Machine-learning estimates, not calculations

Task: estimate the estimated r2SCAN result for Ge hopping between interstitial positions in wurtzite BeO (q = 0).
Answer: migration barrier 0.87 eV

Task: estimate the ML-predicted HSE06 result for Hf on Si's site next to interstitial C in alpha-quartz SiO2 [P3221].
Answer: binding energy of the complex for p-type limit, E_F = E_v (> 0 is attractive) 0.63 eV

Task: estimate the ML-HSE06 result for the Br_S-Be_Mo associate in 2H-MoS2 [P63/mmc, #194].
Answer: binding energy of the complex for p-type limit, E_F = E_v (> 0 is attractive) 0.73 eV

Task: estimate the ML-predicted HSE06 result for Ta hopping between interstitial positions in zinc blende ZnS (q = +2).
Answer: migration barrier 1.24 eV

Q: What does estimated HSE06 give for the Ta_Zr-B_Zr associate in HfZrO4 [Pc, #7] (an ordered alloy)?
A: The binding energy of the complex for B_Zr^{-2} + Ta_Zr^{-3} -> (B_Zr–Ta_Zr)^{-5} (> 0 is attractive) is -0.17 eV.

Task: estimate the estimated HSE06 result for the Ta_Zn-Mg_Zn associate in zinc blende ZnTe.
Answer: binding energy of the complex for p-type limit, E_F = E_v (> 0 is attractive) 0.1 eV

Task: estimate the ML-predicted HSE06 result for the V_Ga-Cu_Ga associate in wurtzite GaN.
Answer: binding energy of the complex for neutral defects (> 0 is attractive) 1.42 eV

Task: estimate the ML-HSE06 result for the V_Al-O_Al associate in rhombohedral LaAlO3.
Answer: binding energy of the complex for E_F = E_v + E_g/2 (> 0 is attractive) 0.77 eV

Task: estimate the ML-estimated HSE06 result for the Sr_Al-Li_Al associate in α-Al2O3 [R-3c, #167] (remark: shallow levels aren't counted).
Answer: E_c − ε(+1/0) 7.43 eV

Task: estimate the surrogate HSE06 result for Mg on Ti's site next to Zn on Sr's site in tetragonal SrTiO3 [I4/mcm] (remark: shallow levels aren't counted).
Answer: ε(0/-2) − E_v 0.86 eV

Task: estimate the surrogate HSE06 result for the Sb_Si-H_Si associate in 4H-SiC (remark: shallow levels aren't counted).
Answer: ε(0/-1) − E_v 1.34 eV

Q: What does ML-predicted HSE06 give for the Fe_i-C_N associate in beta-Si3N4 [P63/m, #176]?
A: The binding energy of the complex for neutral defects (> 0 is attractive) is 2.49 eV.

Task: estimate the surrogate HSE06 result for Cl on As's site next to O on As's site in zinc-blende GaAs [F-43m].
Answer: binding energy of the complex for neutral defects (> 0 is attractive) 1.07 eV

Q: What does estimated HSE06 give for Ba on Ga's site next to a vacancy of O in beta-Ga2O3 [C2/m] (remark: shallow levels aren't counted)?
A: The E_c − ε(+1/-1) is 0.67 eV.

Q: What does surrogate HSE06 give for Ge on Y's site next to interstitial Li in cubic Y2O3 [Ia-3]?
A: The binding energy of the complex for neutral defects (> 0 is attractive) is 3.05 eV.

Q: What does ML-predicted HSE06 give for the Pd_Si-B_Si associate in diamond cubic Si?
A: The binding energy of the complex for B_Si^{-1} + Pd_Si^{+2} -> (B_Si–Pd_Si)^{+1} (> 0 is attractive) is 0.71 eV.

Q: What does ML-predicted HSE06 give for the C_Hf-B_Hf associate in monoclinic HfO2?
A: The binding energy of the complex for B_Hf^{0} + C_Hf^{+1} -> (B_Hf–C_Hf)^{+1} (> 0 is attractive) is 1.53 eV.

Q: What does surrogate HSE06 give for the Ta_In-Al_In associate in bixbyite In2O3 [Ia-3, #206]?
A: The binding energy of the complex for E_F = E_v + E_g/2 (> 0 is attractive) is 0.11 eV.

Task: estimate the surrogate HSE06 result for the Ga_Zn-As_Se associate in zinc blende ZnSe [F-43m, #216].
Answer: binding energy of the complex for As_Se^{-1} + Ga_Zn^{+1} -> (As_Se–Ga_Zn)^{0} (> 0 is attractive) 0.83 eV

Task: estimate the ML-estimated HSE06 result for Nb on La's site next to interstitial C in hexagonal La2O3 [P-3m1].
Answer: binding energy of the complex for Nb_La^{-2} + C_i^{-2} -> (Nb_La–C_i)^{-4} (> 0 is attractive) 0.98 eV

Task: estimate the estimated HSE06 result for the N_i-As_N associate in wurtzite AlN.
Answer: binding energy of the complex for As_N^{0} + N_i^{0} -> (As_N–N_i)^{0} (> 0 is attractive) 0.61 eV

Task: estimate the ML-HSE06 result for the H_i-S_O associate in α-quartz GeO2 (remark: shallow levels aren't counted).
Answer: ε(+3/+1) − E_v 0.77 eV

Q: What does estimated HSE06 give for the Ca_Si-Ca_Si associate in ZrSiO4 [I41/amd, #141]?
A: The binding energy of the complex for Ca_Si^{0} + Ca_Si^{0} -> (Ca_Si–Ca_Si)^{0} (> 0 is attractive) is 1.79 eV.

Task: estimate the ML-estimated HSE06 result for the V_Ti-W_Ti associate in anatase TiO2 [I41/amd, #141] (remark: shallow levels aren't counted).
Answer: ε(+2/-2) − E_v 1.65 eV